Estimated by a model fitted to DFT

Hf(0001) on CoSi(110) (FeSi structure) was studied in ML-r2SCAN+rVV10 (remark: this method has passed no lab check, and failed one on pairs that react), where its reversible work per unit area to separate the interface into two free surfaces equals 3.9 J/m2.
LiZnP(110) (F-43m) on top of SrTiO3(110) (Pm-3m) was studied in ML-r2SCAN+rVV10, where its work per unit area to separate the interface into two free surfaces equals 1.4 J/m2.
Pmmn Cu3Al(100) on P2/c MgWO4(010) was studied in ML-r2SCAN+rVV10 (remark: this method failed a lab check: work of separation), where its work per unit area to separate the interface into two free surfaces equals 0.9 J/m2.
NbN(100) (Fm-3m) on top of LaMg2(111) (Fd-3m) was studied in ML-r2SCAN+rVV10, where its work per unit area to separate the interface into two free surfaces equals 2 J/m2.